# Predictions of a model fitted to DFT for materials that may not exist (not simulated directly)

Ag2MoI4O14 (C2/c) by ML-r2SCAN => modulus of elasticity in shear 16.4 GPa
ruthenium (0001)/iridium oxide (110) (rutile structure) stack by ML-r2SCAN+rVV10 (remark: this method failed a lab check) => interface separation energy 2.96 J/m2
a-W₀.₈₁Ni₀.₁₉ by ML-r2SCAN (remark: a learned potential made the glass) => material density 16.65 g/cm3
rhombohedral Ta₂Mn₃Ni (R3̄m, #166), (0001) surface plane by ML-r2SCAN => E_vac − EF 4.01 eV
orthorhombic CoAuO₃ (Pbcm, #57), (110) surface plane, from the bulk band edges by ML-HSE06 => IP 7.87 eV
orthorhombic C₄H₆BF₄LiO₂ (P2₁2₁2₁, #19) by ML-HSE06 => estimated electronic band gap 7.68 eV
Hf2TiN (Cmmm), (021) surface by ML-r2SCAN => E_vac − EF 3.76 eV
rhombohedral Sr₂Co₂Si (R3̄m, #166), (0001) surface plane by ML-RPBE => ΔE_ads(CO) at the RPBE level -0.77 eV
Ag2MgGeSe4 (Pmn21), at 300 K by ML-r2SCAN+rVV10 => phonon thermal conductivity of the isotopically pure crystal 0.59 W/(m·K)
tetragonal MoSn₃Cu₂ (P4/mmm, #123) by ML-r2SCAN => estimated electronic band gap 0.00 eV
orthorhombic Mg₂ZrIn₃Au (Cmcm, #63) by ML-r2SCAN+rVV10 => modulus of elasticity in shear 36.2 GPa
P3121 Te(10-10) on F-43m InP(110), fit 3 by ML-r2SCAN+rVV10 (remark: this method failed a lab check) => work of separation per unit area 0.50 J/m2